Predictions of a model fitted to DFT for real and hypothetical materials:

Q: What does ML-r2SCAN give for BaCuSF (space group P4/nmm) (remark: without LO-TO splitting)?
A: The highest zone-center phonon frequency is 304 cm⁻¹.

Task: estimate the ML-r2SCAN result for Tl4Zn2Ge2TeO14 (space group P3m1) (remark: without LO-TO splitting).
Answer: highest zone-center phonon frequency 783 cm⁻¹

Task: estimate the ML-r²SCAN+U result for RbNaFe2F10 (space group C2/c) (remark: without LO-TO splitting).
Answer: highest zone-center phonon frequency 679 cm⁻¹

Q: What does ML-r²SCAN+U give for Cu2NiSnO4 (space group P2/m) (remark: without LO-TO splitting)?
A: The highest zone-center phonon frequency is 711 cm⁻¹.

Q: What does ML-r²SCAN+U give for FeMn(CO3)2 (space group R-3) (remark: without LO-TO splitting)?
A: The highest zone-center phonon frequency is 1436 cm⁻¹.

Task: estimate the ML-r2SCAN result for KBiCr2O8 (space group C2/m) (remark: without LO-TO splitting).
Answer: highest zone-center phonon frequency 1001 cm⁻¹

Task: estimate the ML-r²SCAN+U result for Y2Mn2O5 (space group Pnma) (remark: without LO-TO splitting).
Answer: highest zone-center phonon frequency 621 cm⁻¹

Task: estimate the ML-r2SCAN result for Zn4Ti3Ge3O16 (space group P1) (remark: without LO-TO splitting).
Answer: highest zone-center phonon frequency 818 cm⁻¹

Q: What does ML-r2SCAN give for Zr2N2Se (space group Immm) (remark: without LO-TO splitting)?
A: The highest zone-center phonon frequency is 640 cm⁻¹.

Task: estimate the ML-r2SCAN result for Si2As (space group R-3m) (remark: without LO-TO splitting).
Answer: highest zone-center phonon frequency 507 cm⁻¹

Task: estimate the ML-r²SCAN+rVV10 result for BeAl2SiAs4 (space group I-4) (remark: without LO-TO splitting).
Answer: highest zone-center phonon frequency 494 cm⁻¹

Task: estimate the ML-r²SCANh result for Ba6Sr2B18PbO36 (space group P-1) (remark: without LO-TO splitting).
Answer: highest zone-center phonon frequency 1559 cm⁻¹

Task: estimate the ML-PBE0 result for Ag2Al2GeO6 (space group C2/m) (remark: without LO-TO splitting).
Answer: highest zone-center phonon frequency 765 cm⁻¹

Task: estimate the ML-r2SCAN result for Si17O18 (space group R3) (remark: without LO-TO splitting).
Answer: highest zone-center phonon frequency 1052 cm⁻¹

Q: What does ML-PBEsol+U give for MnFe3Sb2(PO4)6 (space group P1) (remark: without LO-TO splitting)?
A: The highest zone-center phonon frequency is 1214 cm⁻¹.

Task: estimate the ML-r2SCAN result for Sr3B2Sb4 (space group Pnnm) (remark: without LO-TO splitting).
Answer: highest zone-center phonon frequency 866 cm⁻¹

Q: What does ML-r2SCAN give for LiCuPO4 (space group P212121) (remark: without LO-TO splitting)?
A: The highest zone-center phonon frequency is 1127 cm⁻¹.

Q: What does ML-r²SCAN+U give for Mn4O7F (space group Pm-3m) (remark: without LO-TO splitting)?
A: The highest zone-center phonon frequency is 702 cm⁻¹.

Task: estimate the ML-r²SCAN+U result for BeCoAlO4 (space group P4122) (remark: without LO-TO splitting).
Answer: highest zone-center phonon frequency 856 cm⁻¹

Task: estimate the ML-r2SCAN result for LiHC4O4Cl2 (space group P1) (remark: without LO-TO splitting).
Answer: highest zone-center phonon frequency 2584 cm⁻¹

Task: estimate the ML-r2SCAN result for B4SnO7 (space group Pmn21) (remark: without LO-TO splitting).
Answer: highest zone-center phonon frequency 1281 cm⁻¹

Task: estimate the ML-r2SCAN result for Ni2AsPO7 (space group Cm) (remark: without LO-TO splitting).
Answer: highest zone-center phonon frequency 1086 cm⁻¹

Task: estimate the ML-r²SCANh result for NiWO4 (space group Pnna) (remark: without LO-TO splitting).
Answer: highest zone-center phonon frequency 949 cm⁻¹

Task: estimate the ML-r2SCAN result for Ba5Bi2OS (space group P4/mmm) (remark: without LO-TO splitting).
Answer: highest zone-center phonon frequency 280 cm⁻¹